Machine-learning estimates, not calculations

At the ML-r2SCAN+rVV10 level, a LaPt2 (111) (Fd-3m)/Ca4Bi2O (001) (I4/mmm) stack (remark: this method failed a lab check: work of separation) shows a work of separation of 1.42 J m⁻².

According to ML-r2SCAN+rVV10, a Zr (10-11) (P63/mmc)/SrAgP (10-10) (P63/mmc) stack (remark: this method failed a lab check: work of separation) has a work of separation of 2.14 J m⁻².